# Estimates from a network trained on simulations for known or invented materials

When HfSnO4 in I4_1md is calculated with ML-DFT-r2SCAN, the electron effective mass is 0.4 m_e.
When Ir4PbS8 in C2 is calculated with ML-DFT-r2SCAN, the electron effective mass is 1.1 m_e.
We ran ML-r2SCAN+rVV10 on Cr6Te2H9S6OF in C2/m and found that its electron effective mass is 1.9 m_e.
We ran ML-r2SCAN+rVV10 on Cd4Hg3Te6I2 in P3m1 and found that its electron effective mass is 0.12 m_e.
When SrGe2S5 in Fd-3m is calculated with ML-r2SCAN+rVV10, the electron effective mass is 1.0 m_e.
We ran ML-r2SCAN+U on TlMnGaF6 in Imma and found that its electron effective mass is 0.9 m_e.
We ran ML-r2SCAN+rVV10 on RuBi3O7 in C222_1 and found that its electron effective mass is 1.0 m_e.
When NaSmTe2 in R-3m is calculated with ML-r2SCAN+rVV10, the electron effective mass is 0.4 m_e.
When PbGeS3 in Pnma is calculated with ML-DFT-r2SCAN, the electron effective mass is 0.8 m_e.
We ran ML-DFT-r2SCAN on Cd3K2F8 in C2/m and found that its electron effective mass is 0.6 m_e.
We ran ML-DFT-r2SCAN on La12Ca3SiS23 in Cm and found that its electron effective mass is 1.2 m_e.
When TaZn2Cu3O6 in C2/m is calculated with ML-DFT-r2SCAN, the electron effective mass is 0.6 m_e.
When Li2MgSnSe4 in P212121 is calculated with ML-r2SCAN+rVV10, the electron effective mass is 0.5 m_e.
When C10H6N2S2 in C2/c is calculated with ML-r2SCAN+rVV10, the electron effective mass is 4 m_e.
When Os2Y5O12 in C2/m is calculated with ML-DFT-r2SCAN, the electron effective mass is 9 m_e.
We ran ML-r2SCAN+rVV10 on C4H4KN3O5 in P2_1/c and found that its electron effective mass is 8 m_e.
We ran ML-r2SCAN+rVV10 on PrCsS2 in R-3m and found that its electron effective mass is 0.5 m_e.
When NiSO4 in I41/a is calculated with ML-DFT-r2SCAN, the electron effective mass is 18 m_e.
We ran ML-r2SCAN+rVV10, without spin-orbit coupling, over all directions on VMgO3Cl in Pnma and found that its electron effective mass is 6 m_e.
We ran ML-r2SCAN+rVV10 on SrAg2C2O6 in P-3 and found that its electron effective mass is 0.7 m_e.
When Na5LaMo4O16 in I41/a is calculated with ML-DFT-r2SCAN, the electron effective mass is 6 m_e.
We ran ML-DFT-r2SCAN on TiTlCsF6 in P312 and found that its electron effective mass is 29 m_e.
We ran ML-DFT-r2SCAN on Sn3Ti12HfO32 in C2 and found that its electron effective mass is 3 m_e.
When Ta3IrO9 in P6_322 is calculated with ML-DFT-r2SCAN, the electron effective mass is 1.9 m_e.